Estimates for ideal, clean interfaces

Pmn21 TaIrTe4(001) on Fm-3m Cs2PbCl6(111) / estimated r2SCAN+rVV10 (remark: this method failed a lab check: work of separation) / work of separation per unit area: 0.26 J m-2
P-3m1 Sb2Te(0001) on Fd-3m SrPd2(110) / estimated r2SCAN+rVV10 / work of separation per unit area: 1.73 J m-2